Task: estimate the ML-r²SCAN+rVV10 result for SrAl2Se4 [Cccm].
Answer: estimated band gap 3.52 eV

Task: estimate the ML-r²SCAN result for the (110) surface of Li5AlSe4 [P-42m].
Answer: ionisation energy 5.39 eV